Output of a DFT surrogate for known or invented materials (not first-principles results):

Calculations on Sb2SiSe7 in P-1 with ML-HSE06 yield a predicted band gap of 1.8 eV. With ML-HSE06, we obtain for Sr(ONa)F·4H2O in P-1, #2 a predicted band gap of 6.4 eV.